Surrogate-model predictions

Formula, Functional, W_sep [J/m2]
Pnma SrCaSn (001)/R-3c CaCO₃ (0001), surrogate r2SCAN+rVV10, 1.19
Fd-3m SrPd₂ (111)/Fd-3m ScNi₂ (111), surrogate r2SCAN+rVV10, 2.56